Note: every value here is a machine-learned estimate of the named method's result; none was calculated or measured. Some random noise has been added.

The short answer is that the ML-predicted HSE pair binding energy for neutral pair from neutral constituents (energy cost of separating the pair) for a pair made of Ru at an interstitial site and Zr at an interstitial site (Ru_i–Zr_i) in diamond cubic silicon is 1.4 eV.
ML-predicted HSE predicts the binding energy of the complex (neutral defects, > 0 is attractive) for interstitial Mn complexed with a vacant O site in monoclinic gallium oxide to be 2.2 eV.
Modelling C at an interstitial site attached to a single Se2V defect in diamond-cubic germanium with ML-predicted HSE, one finds that the interstitial trapping energy (energy before capture minus energy after, neutral charge states throughout) is about 1.91 eV.
The entry for the F interstitial at the Zr5Ge3/SiGe(110) interface (remark: an idealized interface) records the ML-predicted r²SCAN dopant segregation energy (positive if the dopant prefers the semiconductor interior to every interface site) as -1.26 eV.
With the ML-predicted HSE functional, the binding energy (positive if they attract) (between neutral defects) for a substitutional In impurity adjacent to an interstitial Cl atom (In_Ge–Cl_i) in diamond-cubic germanium works out to 0.8 eV.
Here the incremental interstitial binding energy for the vacancy-centred Ga4V cluster in Si-I with the N_i defect attached (remark: all defects neutral) is given by ML-predicted HSE as about 3.3 eV.
We consider Feᵢ-Taᵢ in zinc-blende Si₀.₅Ge₀.₅ (atomically ordered alloy), for which the ML-predicted HSE binding energy of the complex (isolated defects minus complex) for neutral defects is 1.2 eV.
Property: relaxed work of separation (cost per unit area of detaching the film, with the impurity on the more favourable face); system: Pb(111) deposited over S at a dose of 5.1e14 cm^-2 on rutile-type MgF2(110) (remark: this method failed a lab check: a work of adhesion's change between two substrates); ML-predicted r2SCAN+rVV10 value: 0.5 J/m².
Our ML-predicted r²SCAN estimate of the relaxed work of adhesion for Ag(111)/Hf-terminated aluminium diboride-type HfB2(0001) with C at a coverage of 0.89 ML between film and substrate (remark: not checked against measurements) is 1.2 J/m².
The predicted relaxed work of separation for the W(110)/rock salt-type TiN(110) boundary decorated with C at a dose of 5.9e14 cm^-2 (remark: this method has passed no lab check, and failed one on pairs that react), using ML-predicted r2SCAN+rVV10, is about 4.0 J/m².
For the segregation energy (final minus initial energy as the dopant leaves the semiconductor interior for the best interface site) for a single B interstitial at the junction of VSi2 (CrSi2 type) and Ge(111) (remark: an idealized interface), the ML-predicted r²SCAN value is about -3.81 eV.
